A fitted model's guesses for known or invented materials:

ML-r2SCAN+rVV10 gives Gd2IrO5 in Immm a product of resistivity and electron mean free path along the least favourable axis of 383 ×10⁻¹⁶ Ω m².